Task: estimate the ML-DFT-r2SCAN result for Ni6AsP (Amm2) (remark: without LO-TO splitting).
Answer: highest zone-center phonon frequency 370 cm-1

Task: estimate the ML-DFT-r2SCAN result for AgAl3 (No. 194) (remark: without LO-TO splitting).
Answer: highest zone-center phonon frequency 323 cm-1

Task: estimate the ML-DFT-r2SCAN result for Tl2CuF8 (No. 12) (remark: without LO-TO splitting).
Answer: highest zone-center phonon frequency 532 cm-1

Q: What does ML-DFT-r2SCAN give for Ag3Sc3ZrS8 (No. 166) (remark: without LO-TO splitting)?
A: The highest zone-center phonon frequency is 334 cm-1.

Q: What does ML-HSEsol give for RbCuNb4P2S20 (No. 1) (remark: without LO-TO splitting)?
A: The highest zone-center phonon frequency is 624 cm-1.

Task: estimate the ML-r2SCAN+rVV10 result for Sr2LaYO5 (No. 72) (remark: without LO-TO splitting).
Answer: highest zone-center phonon frequency 620 cm-1

Task: estimate the ML-DFT-r2SCAN result for Mg2AlB4O (No. 164) (remark: without LO-TO splitting).
Answer: highest zone-center phonon frequency 868 cm-1

Q: What does ML-r2SCAN+rVV10 give for Ta2Mo3Ru5Se20 (F-43m) (remark: without LO-TO splitting)?
A: The highest zone-center phonon frequency is 334 cm-1.

Task: estimate the ML-DFT-r2SCAN result for MnVCu6Au5 (No. 3) (remark: without LO-TO splitting).
Answer: highest zone-center phonon frequency 237 cm-1

Task: estimate the ML-DFT-HSE06 result for MgGa2Ti3O10 (No. 38) (remark: without LO-TO splitting).
Answer: highest zone-center phonon frequency 846 cm-1

Task: estimate the ML-HSEsol result for Li4MnPtS4 (C2/m) (remark: without LO-TO splitting).
Answer: highest zone-center phonon frequency 430 cm-1

Q: What does ML-r2SCAN+rVV10 give for Cd3Si3Te8Se7 (No. 146) (remark: without LO-TO splitting)?
A: The highest zone-center phonon frequency is 466 cm-1.